Approximate values from a learned model for known or invented materials:

compound; space group; functional; T_vis of a 10 nm film [%]
Hf3Zn; Immm; ML-DFT-r2SCAN; 20